Machine-learning estimates, not calculations

Compound, Symmetry, Case, Functional, Remark, Ε(+1/0) above the valence band maximum [eV]
zinc-blende InP, F-43m, complex of Li on the In sublattice and the As_P substitutional defect at nearest-neighbour separation, ML-estimated HSE06, shallow levels aren't counted, 0.04